Estimates, from a fitted model

# ML-estimated elastic constant C44 [GPa]; ML-estimated Debye temperature [K]
Sc2MnO4 | 85 576
CrNbH | 84 474
diiron trisulfide (Fe2S3) | 50.0 376
Au0.03Cu0.97 | 75 333
W0.8Mo0.2N0.98 | 120 492
MnGeP | 69 453
Si2P | 36.2 500
Ca12Co17O29 | 52 445
YbSn12 | 20.4 178
W3Ge | 122 411
Co2NiP | 93 415
Mg2Ti | 32.2 411
Mo3As7 (#229) | 96 398
Dy2Zr2O7 | 92 517
ZnRu7 | 160 468
SiMoC2 | 96 620
Ti0.2Ni1.8 | 117 446
Ti0.94Fe0.06N0.93 | 167 809
ZnPr2S4 | 33.8 287
NaSrAsSe3 | 14.7 197
YNi2B2Si | 86 518
Fe1.7Al0.3 (#221) | 107 437
ScV | 38.8 328
Ni0.91Pd0.09 | 121 432